Machine-learning estimates, not calculations

Q: What does ML-estimated r²SCAN+rVV10 give for I4/mmm VNi3(112) on Cmc21 Si2N2O(010) (remark: this method failed a lab check: work of separation)?
A: The work per unit area to separate the interface into two free surfaces is 3.02 J m⁻².

Task: estimate the ML-estimated r²SCAN+rVV10 result for Fm-3m Al(100) on Fd-3m TiW(111) [bcc (111)].
Answer: work per unit area to separate the interface into two free surfaces 4 J m⁻²

Task: estimate the ML-estimated r²SCAN+rVV10 result for P-3m1 PtSe2(0001) on I4/mmm Ca4Bi2O(001) (remark: this method failed a lab check: work of separation).
Answer: work per unit area to separate the interface into two free surfaces 0.66 J m⁻²

Q: What does ML-estimated r²SCAN+rVV10 give for the tetragonal TaTe₄(110)/rock-salt KF(100) interface (remark: this method failed a lab check: work of separation)?
A: The work per unit area to separate the interface into two free surfaces is 0.16 J m⁻².

Task: estimate the ML-estimated r²SCAN+rVV10 result for the hexagonal La(0001)/B2 TbMg(110) interface.
Answer: work per unit area to separate the interface into two free surfaces 1.54 J m⁻²

Task: estimate the ML-estimated r²SCAN+rVV10 result for the tetragonal CuGaS₂(110)/half-Heusler TmNiSb(110) interface.
Answer: work per unit area to separate the interface into two free surfaces 1.44 J m⁻²

Q: What does ML-estimated r²SCAN+rVV10 give for the orthorhombic Pd₃Te₂(110)/hexagonal Ti(0001) interface?
A: The work per unit area to separate the interface into two free surfaces is 4.01 J m⁻².

Task: estimate the ML-estimated r²SCAN+rVV10 result for the tetragonal BaTe₂(101)/tetragonal Li₂CN₂(100) interface.
Answer: work per unit area to separate the interface into two free surfaces 0.44 J m⁻²

Q: What does ML-estimated r²SCAN+rVV10 give for the orthorhombic Ag₂BaSnSe₄(001)/orthorhombic Cd₂GeAs₄(001) interface?
A: The work per unit area to separate the interface into two free surfaces is 0.55 J m⁻².

Task: estimate the ML-estimated r²SCAN+rVV10 result for Pnnm FeSe2(101) on I-42d CdSnAs2(100).
Answer: work per unit area to separate the interface into two free surfaces 0.81 J m⁻²

Task: estimate the ML-estimated r²SCAN+rVV10 result for the orthorhombic TiGe₂(111)/tetragonal NbP(101) interface.
Answer: work per unit area to separate the interface into two free surfaces 2.5 J m⁻²

Task: estimate the ML-estimated r²SCAN+rVV10 result for the rhombohedral Sb₂Te₂Se(0001)/cubic Rb₂SnCl₆(111) interface.
Answer: work per unit area to separate the interface into two free surfaces 0.24 J m⁻²

Q: What does ML-estimated r²SCAN+rVV10 give for the cubic LaPd₃(100)/L21 Co₂FeAl(100) interface?
A: The work per unit area to separate the interface into two free surfaces is 4.49 J m⁻².

Q: What does ML-estimated r²SCAN+rVV10 give for the cubic Ge(100)/chalcopyrite CuInTe₂(001) interface?
A: The work per unit area to separate the interface into two free surfaces is 1.31 J m⁻².

Task: estimate the ML-estimated r²SCAN+rVV10 result for the tetragonal MoSi₂(001)/orthorhombic CoB(001) interface.
Answer: work per unit area to separate the interface into two free surfaces 4.44 J m⁻²

Task: estimate the ML-estimated r²SCAN+rVV10 result for the monoclinic CuAl(001)/orthorhombic SrHfO₃(001) interface (remark: this method failed a lab check: work of separation).
Answer: work per unit area to separate the interface into two free surfaces 1.65 J m⁻²

Task: estimate the ML-estimated r²SCAN+rVV10 result for the rhombohedral Ni₃S₂(213̄1)/bcc Na(110) interface.
Answer: work per unit area to separate the interface into two free surfaces 1.47 J m⁻²

Q: What does ML-estimated r²SCAN+rVV10 give for the hexagonal WSe₂(0001)/cubic BAs(110) interface?
A: The work per unit area to separate the interface into two free surfaces is 0.33 J m⁻².

Task: estimate the ML-estimated r²SCAN+rVV10 result for the cubic RuAl(100)/tetragonal NbTe₄(111) interface.
Answer: work per unit area to separate the interface into two free surfaces 3.76 J m⁻²

Task: estimate the ML-estimated r²SCAN+rVV10 result for the fcc Ag(110)/tetragonal MoO₂(001) interface.
Answer: work per unit area to separate the interface into two free surfaces 1.27 J m⁻²

Q: What does ML-estimated r²SCAN+rVV10 give for the cubic ZrIr₃(100)/stannite Cu₂CdGeTe₄(001) interface (remark: this method failed a lab check: work of separation)?
A: The work per unit area to separate the interface into two free surfaces is 2.82 J m⁻².

Task: estimate the ML-estimated r²SCAN+rVV10 result for the trigonal SrZn₂P₂(0001)/rhombohedral Ga₂O₃(011̄2) interface.
Answer: work per unit area to separate the interface into two free surfaces 1.17 J m⁻²

Q: What does ML-estimated r²SCAN+rVV10 give for the B20 PdGa(100)/orthorhombic CaSO₄(010) interface (remark: this method failed a lab check: work of separation)?
A: The work per unit area to separate the interface into two free surfaces is 0.37 J m⁻².

Task: estimate the ML-estimated r²SCAN+rVV10 result for the orthorhombic Cu₃Sn(001)/orthorhombic PtSi(011) interface.
Answer: work per unit area to separate the interface into two free surfaces 1.89 J m⁻²

Q: What does ML-estimated r²SCAN+rVV10 give for P42/mnm MoO2(100) on P21/c Pd7Se2(100)?
A: The work per unit area to separate the interface into two free surfaces is 1.18 J m⁻².

Q: What does ML-estimated r²SCAN+rVV10 give for the monoclinic ZrTe₃(001)/rock-salt ThP(100) interface?
A: The work per unit area to separate the interface into two free surfaces is 1 J m⁻².

Task: estimate the ML-estimated r²SCAN+rVV10 result for Ga(010) in contact with rock salt-type MgO(001) (remark: this method failed a lab check: a work of adhesion's change between two substrates).
Answer: reversible work per unit area to separate the interface into two free surfaces 0.42 J m⁻²

Task: estimate the ML-estimated r²SCAN+rVV10 result for Mo(110) in contact with Sc-ended aluminium diboride-type ScB₂(0001) (remark: this method has passed no lab check, and failed one on pairs that react).
Answer: reversible work per unit area to separate the interface into two free surfaces 3.73 J m⁻²

Task: estimate the ML-estimated r²SCAN+rVV10 result for the hexagonal MnBi(101̄0)/bcc W(100) interface.
Answer: work per unit area to separate the interface into two free surfaces 3.02 J m⁻²

Q: What does ML-estimated r²SCAN+rVV10 give for the zinc-blende BeTe(111)A/orthorhombic RuGa₂(001) interface?
A: The work per unit area to separate the interface into two free surfaces is 1.37 J m⁻².

Task: estimate the ML-estimated r²SCAN+rVV10 result for the trigonal AgScSe₂(0001)/hexagonal CdSe(112̄0) interface.
Answer: work per unit area to separate the interface into two free surfaces 0.71 J m⁻²

Q: What does ML-estimated r²SCAN+rVV10 give for the bcc V(110)/TiO₂(101) (I4₁/amd) interface (remark: this method failed a lab check: work of separation)?
A: The work per unit area to separate the interface into two free surfaces is 2.78 J m⁻².